Predictions of a model fitted to DFT for materials that may not exist (not calculations):

We ran ML-r²SCAN+rVV10 with HSE06 band edges on single-layer Sb₂Te₃ in contact with Nb(110) (remark: this method failed a lab check) and found that its electron barrier is -0.17 eV.
We ran ML-r²SCAN+rVV10 with HSE06 band edges on single-layer ZrSe₃ in contact with In(101) (remark: this method failed a lab check) and found that its electron barrier is 0.36 eV.
We ran ML-r²SCAN+rVV10 with HSE06 band edges on single-layer Bi₂Te₃ in contact with Cd(101̄0) (remark: this method failed a lab check) and found that its electron barrier is -0.74 eV.
When single-layer HfSe₂ in contact with IrTe₂ is calculated with ML-r²SCAN+rVV10 with HSE06 band edges (remark: this method failed a lab check), the electron barrier is 0.30 eV.
When single-layer PbI₂ in contact with Ga(010) is calculated with ML-r²SCAN+rVV10 with HSE06 band edges (remark: this method failed a lab check), the electron barrier is -0.01 eV.
When single-layer antimonene in contact with NiSi₂(110) is calculated with ML-r²SCAN+rVV10 with HSE06 band edges (remark: this method failed a lab check), the electron barrier is 0.77 eV.
We ran ML-r²SCAN+rVV10 with HSE06 band edges on monolayer SnSe on ZrSiSe (remark: this method failed a lab check) and found that its electron barrier is 1.40 eV.
When single-layer PtSe₂ in contact with 1T-TaSe₂ is calculated with ML-r²SCAN+rVV10 with HSE06 band edges (remark: this method failed a lab check), the electron barrier is 0.86 eV.
We ran ML-r²SCAN+rVV10 with HSE06 band edges on monolayer WSSe (Se side down) on Tl(0001) (remark: this method failed a lab check) and found that its electron barrier is 0.53 eV.
We ran ML-r²SCAN+rVV10 with HSE06 band edges on single-layer SnS₂ in contact with Sn(100) (remark: this method failed a lab check) and found that its electron barrier is 0.20 eV.
When single-layer ZrSe₃ in contact with Al(100) is calculated with ML-r²SCAN+rVV10 with HSE06 band edges (remark: this method failed a lab check), the electron barrier is 0.28 eV.
We ran ML-r²SCAN+rVV10 with HSE06 band edges on single-layer WSSe (S side down) in contact with Sn(101) (remark: this method failed a lab check) and found that its electron barrier is 0.53 eV.
We ran ML-r²SCAN+rVV10 with HSE06 band edges on monolayer HfS2 on Ta2Se (remark: this method failed a lab check) and found that its electron barrier is 0.23 eV.
We ran ML-r²SCAN+rVV10 with HSE06 band edges on single-layer arsenene in contact with Pd(110) (remark: this method failed a lab check) and found that its electron barrier is 0.98 eV.
We ran ML-r²SCAN+rVV10 with HSE06 band edges on single-layer WSSe (S side down) in contact with Pd(100) (remark: this method failed a lab check) and found that its electron barrier is 0.91 eV.
When monolayer SnSe2 on Bi(01-12) is calculated with ML-r²SCAN+rVV10 with HSE06 band edges (remark: this method failed a lab check), the electron barrier is 0.12 eV.